Estimated by a model fitted to DFT

At the ML-predicted r2SCAN+rVV10 level, hexagonal WN(10-12)/hexagonal HfB2(10-11) shows a work of separation of 4.41 J/m².
At the ML-predicted r2SCAN+rVV10 level, Fm-3m InTe(111) on I4/mmm Gd2BiO2(101) shows a work of separation of 0.72 J/m².
At the ML-predicted r2SCAN+rVV10 level, tetragonal Sr4P2O(001)/cubic BeS(100) shows a work of separation of 2.1 J/m².
According to ML-predicted r2SCAN+rVV10, cubic CdSe(110)/orthorhombic ThSe2(101) has a work of separation of 0.59 J/m².
At the ML-predicted r2SCAN+rVV10 level, Fe(110) on a CeO2(110) substrate (remark: this method failed a lab check: a work of adhesion's change between two substrates) shows a work of separation of 1.88 J/m².
According to ML-predicted r2SCAN+rVV10, I-42d CuBSe2(101) on P42/nmc HfO2(101) has a work of separation of 0.73 J/m².
According to ML-predicted r2SCAN+rVV10, CuPd(110) on Ta-ended TaN(0001) (tungsten carbide structure) (remark: this method has passed no lab check, and failed one on pairs that react) has a work of separation of 5 J/m².
According to ML-predicted r2SCAN+rVV10, Ca(111) on Si-ended La2SiO5(010) (X1 oxyorthosilicate structure) (remark: this method failed a lab check: a work of adhesion's change between two substrates) has a work of separation of 1.01 J/m².
At the ML-predicted r2SCAN+rVV10 level, Im-3m V(110) on Pnma LaYO3(100) (remark: this method failed a lab check: work of separation) shows a work of separation of 2.34 J/m².
According to ML-predicted r2SCAN+rVV10, fcc Pt(111)/WC-type MoP(0001) has a work of separation of 5.43 J/m².
According to ML-predicted r2SCAN+rVV10, bcc Nb(100)/tetragonal NbP(103) has a work of separation of 4.02 J/m².
At the ML-predicted r2SCAN+rVV10 level, P-6m2 WC(11-20) on Fm-3m DyH2(110) shows a work of separation of 2.99 J/m².